Q: What does ML-r²SCAN give for a dilute Co impurity in Cr in Im-3m?
A: The dissolution energy from the elemental solute is 0.55 eV.

Task: estimate the ML-r²SCAN result for a dilute Zr impurity in face-centered cubic Rh.
Answer: dissolution energy from the elemental solute -2.34 eV